These calculated values have been blurred a little, so none is exact

Formula & System & Method & Remark & Migration barrier (in all three dimensions) [eV] \\
\hline
GeO2 & Ta interstitial in charge state +5, α-quartz & approximate r2SCAN & r2SCAN's barrier changed by +0.38 eV from the smaller supercell to the larger, so it may not be converged in the cell's size & 1.6 \\